1. SnTiO3 [I4/m], neutral tin vacancy, Sn-rich conditions: ML-r2SCAN defect formation energy 2.8 eV
2. (10-17)-oriented Y3InSbAsTe2 surface [R3m]: ML-r2SCAN+rVV10 work function 4.1 eV
3. KTaxSb1−xO3 (x = 0.25)–BiInO3 heterointerface on a (001) PbSnO3 substrate: an ML model of a dielectric-dependent hybrid + SOC (remark: this method failed a lab check) hole barrier from the first layer into the second -1.1 eV
4. non-crystalline Bi0.44Ti0.31Nb0.25O1.905: ML-r2SCAN with HSE06's shift (remark: a learned potential made the glass; this method failed a lab check) predicted Tauc gap 3.7 eV